Estimates for ideal, clean interfaces

WS$_2$(0001)/CsF(100) | ML-r²SCAN+rVV10 | W$_{sep}$: 0.27 J/m2